A fitted model's guesses for known or invented materials

crystal; theory; remark; interface separation energy [J m⁻²]
WP2(010) [Cmc21]/Nb2O5(100) [C2/c] interface; ML-r2SCAN+rVV10; this method failed a lab check; 0.63